ML-r2SCAN with HSE06 band edges gives a film of Pd2B on α-Ga2O3(0001) (remark: this method failed a lab check) an electron barrier of 1.06 eV.
ML-r2SCAN with HSE06 band edges gives a film of Nb5Sb4 on c-BN(110) (remark: this method failed a lab check) an electron barrier of 2.90 eV.
ML-r2SCAN with HSE06 band edges predicts that a film of PdSn4 on Si(110) (remark: this method failed a lab check) has an electron barrier of 0.70 eV.
ML-r2SCAN with HSE06 band edges gives a film of Ti3Cu4 on CdSe(10-10) (remark: this method failed a lab check) an electron barrier of -0.21 eV.
ML-r2SCAN with HSE06 band edges gives a film of Nb3Ga2 on GaSb(001) (remark: this method failed a lab check) an electron barrier of 0.46 eV.
ML-r2SCAN with HSE06 band edges predicts that a film of Ca5Si3 on β-Ga2O3(100) (remark: this method failed a lab check) has an electron barrier of 0.11 eV.
ML-r2SCAN with HSE06 band edges predicts that a film of ScPt3 on AlSb(110) (remark: this method failed a lab check) has an electron barrier of 0.99 eV.
ML-r2SCAN with HSE06 band edges predicts that a film of MgPd on In2AsP(001) (remark: this method failed a lab check) has an electron barrier of -0.12 eV.
ML-r2SCAN with HSE06 band edges predicts that a film of Fe3Si on 4H-SiC(000-1) (remark: this method failed a lab check) has an electron barrier of 1.21 eV.
ML-r2SCAN with HSE06 band edges gives a film of Rh2Sb on ZnSe(001) (remark: this method failed a lab check) an electron barrier of 1.34 eV.
ML-r2SCAN with HSE06 band edges predicts that Ta2C on β-Ga2O3(001) (remark: this method failed a lab check) has an electron barrier of -0.02 eV.
ML-r2SCAN with HSE06 band edges gives a film of V3Ge on Si(001), with interfacial Te (remark: this method failed a lab check) an electron barrier of 0.39 eV.
ML-r2SCAN with HSE06 band edges gives a film of CuAl on diamond(001) (remark: this method failed a lab check) an electron barrier of 4.65 eV.
ML-r2SCAN with HSE06 band edges predicts that a film of PtBi2 on Ge(110) (remark: this method failed a lab check) has an electron barrier of 0.66 eV.
ML-r2SCAN with HSE06 band edges predicts that a film of AuPb2 on AlN(000-1) (remark: this method failed a lab check) has an electron barrier of 3.71 eV.
ML-r2SCAN with HSE06 band edges predicts that a film of Zr5Ge3 on ZnTe(001) (remark: this method failed a lab check) has an electron barrier of 1.21 eV.